Task: estimate the ML-HSE06 result for amorphous Si₀.₉₆Sc₀.₀₄O₁.₉₈ (remark: a learned potential made the glass).
Answer: estimated gap with tail states 6.26 eV

Q: What does ML-r2SCAN+rVV10 give for VRbOCl₄ in C2, monoclinic?
A: The hole mass is 3.5 m_e.